Surrogate-model predictions for possibly hypothetical materials (not calculations)

formula & functional & band offset VBM(film) − VBM(substrate) [eV] \\
\hline
rhombohedral Sb$_2$Te$_3$(0001)/cubic GaAs(100) stack & ML-r²SCAN+rVV10 with HSE06 band edges & -0.37 \\
P4/nmm SrTiN2(001) on Fm-3m BaSe(100) & ML-r²SCAN+rVV10 with HSE06 band edges & 0.92 \\